# Predictions of a model fitted to DFT

With ML-r2SCAN+rVV10, we obtain for HfTiAlC [P-6m2, hexagonal] a rigidity modulus of 115 GPa.